Values estimated by a neural network for possibly hypothetical materials (not simulated directly)

[ML-r²SCAN and HSE06] Be3B7O13I (F-43c, cubic): high-frequency dielectric constant ε_∞ = 3.1
[ML-r²SCAN and r²SCAN+rVV10] Ga4Ra3Ba3Se12 (P-1, triclinic): high-frequency dielectric constant ε_∞ = 5.5
[ML-DFT (r2SCAN)] Cs2Mo4O13 (P-1): high-frequency dielectric constant ε_∞ = 3.3
[ML-hybrid DFT (HSE06)] Tm2CuS2O14Te2 (P-1, triclinic): high-frequency dielectric constant ε_∞ = 3.3
[ML-DFT (r2SCAN)] CdBrCl (Pnma, orthorhombic): optical dielectric constant calculated with r2SCAN = 3.7
[ML-DFT (r2SCAN)] Ga2MgGeN4 (I-42m, tetragonal): high-frequency dielectric constant ε_∞ = 5.1
[ML-DFT (r2SCAN)] RhMg3CaNa3F14 (R-3m, rhombohedral): high-frequency dielectric constant ε_∞ = 2.1
[ML-DFT (r2SCAN)] VO2I (Pnma, orthorhombic): optical dielectric constant calculated with r2SCAN = 7.0
[ML-hybrid DFT (HSE06)] SiB5C (C2/m, monoclinic): high-frequency dielectric constant ε_∞ = 7.5
[ML-hybrid DFT (HSE06)] CrMnSr2N4 (P1, triclinic): high-frequency dielectric constant ε_∞ = 7.8
[ML-DFT (r2SCAN)] V5Sb2As3O25 (P63mc, hexagonal): optical dielectric constant calculated with r2SCAN = 4.0
[ML-DFT (r2SCAN)] Ca4N2BrF (R-3m): optical dielectric constant calculated with r2SCAN = 4.3
[ML-r²SCAN and r²SCAN+rVV10] Y2S3 (Fddd, orthorhombic): high-frequency dielectric constant ε_∞ = 5.4
[ML-r²SCAN and r²SCAN+rVV10] Ga4Rb3CsCl12 (P21/c, monoclinic): high-frequency dielectric constant ε_∞ = 2.7
[ML-hybrid DFT (HSE06)] RbMoO5PBr (P4/nmm, tetragonal): high-frequency dielectric constant ε_∞ = 3.0
[ML-DFT (r2SCAN)] In8Ba8O19 (Cm, monoclinic): high-frequency dielectric constant ε_∞ = 4.3